ML estimates for materials that may not exist (not calculations):

amorphous Mg0.52Si0.31Al0.17O1.395 was studied in ML-HSE (remark: a learned potential made the glass), where its predicted E_gap (incl. tail states) equals 5.2 eV.
amorphous Si0.56Al0.44O1.78 was studied in ML-r²SCAN (remark: a learned potential made the glass), where its predicted E_gap (incl. tail states) equals 4.6 eV.
Within ML-HSE, amorphous Mg0.53La0.47O1.235 (remark: a learned potential made the glass) is found to have a predicted E_gap (incl. tail states) of 4.6 eV.
Within ML-HSE, amorphous Ge51S49 (remark: a learned potential made the glass) is found to have a predicted band gap excluding tail states of 2.1 eV.
amorphous Ge36Sb9Se50S5 was studied in ML-HSE (remark: a learned potential made the glass), where its predicted band gap excluding tail states equals 1.9 eV.
a-AlSiTaTiOx (Al:Si:Ta:Ti = 69:18:11:2) was studied in ML-HSE (remark: a learned potential made the glass), where its predicted E_gap (incl. tail states) equals 4.9 eV.
Within ML-r²SCAN+D3, amorphous Ge60Te40 (remark: a learned potential made the glass) is found to have a predicted band gap excluding tail states of 1.0 eV.
amorphous Sr0.45Y0.3Si0.25O1.4 was studied in ML-r²SCAN (remark: a learned potential made the glass), where its predicted E_gap (incl. tail states) equals 3.9 eV.
amorphous Ga16Se71Si13 was studied in ML-HSE (remark: a learned potential made the glass), where its predicted band gap excluding tail states equals 2.2 eV.
Within ML-HSE, amorphous Si72Ta20Ti8 oxynitride with 34% N (remark: a learned potential made the glass) is found to have a predicted E_gap (incl. tail states) of 3.2 eV.
Within ML-HSE, amorphous Mg0.65Al0.27Ta0.08OxNy (N/(N+O) = 0.24) (remark: a learned potential made the glass) is found to have a predicted E_gap (incl. tail states) of 3.6 eV.
Within ML-HSE, amorphous Si0.89Sr0.11O1.89 (remark: a learned potential made the glass) is found to have a predicted E_gap (incl. tail states) of 5.6 eV.
Within ML-r²SCAN, amorphous Zn0.58Si0.42OxNy (N/(N+O) = 0.33) (remark: a learned potential made the glass) is found to have a predicted E_gap (incl. tail states) of 2.5 eV.
amorphous Sc0.33Sr0.27Si0.27Ti0.13O1.565 was studied in ML-HSE (remark: a learned potential made the glass), where its predicted E_gap (incl. tail states) equals 4.9 eV.
amorphous As40Se15Si18Te27 was studied in ML-HSE (remark: a learned potential made the glass), where its predicted band gap excluding tail states equals 1.8 eV.
amorphous Al8Ge38S54 was studied in ML-r²SCAN+D3 (remark: a learned potential made the glass), where its predicted band gap excluding tail states equals 1.9 eV.
amorphous Ga6S89Sb5 was studied in ML-r²SCAN+D3 (remark: a learned potential made the glass), where its predicted band gap excluding tail states equals 1.9 eV.
amorphous Y0.36Ge0.34Ti0.3O1.82 was studied in ML-r²SCAN (remark: a learned potential made the glass), where its predicted E_gap (incl. tail states) equals 3.5 eV.
Within ML-r²SCAN+D3, amorphous Si53Te47 (remark: a learned potential made the glass) is found to have a predicted band gap excluding tail states of 1.3 eV.
amorphous Cu57As40Sr3 oxide was studied in ML-HSE (remark: a learned potential made the glass), where its predicted E_gap (incl. tail states) equals 4.1 eV.
amorphous S15Se66Si19 was studied in ML-HSE (remark: a learned potential made the glass), where its predicted band gap excluding tail states equals 2.6 eV.
amorphous Y38Si35Al27 oxide was studied in ML-HSE (remark: a learned potential made the glass), where its predicted E_gap (incl. tail states) equals 5.6 eV.
Within ML-r²SCAN, amorphous Ta0.43Ti0.31Ga0.26O2.085 (remark: a learned potential made the glass) is found to have a predicted E_gap (incl. tail states) of 3.2 eV.
Within ML-HSE, amorphous Al0.65Si0.28Sc0.07O1.64 (remark: a learned potential made the glass) is found to have a predicted E_gap (incl. tail states) of 5.6 eV.